# Predictions of a model fitted to DFT for materials that may not exist

We ran ML-r2SCAN on PtRh5 (space group C2/m, No. 12) and found that its interband part of Im ε(ω) at a photon energy of 0.75 eV is 72.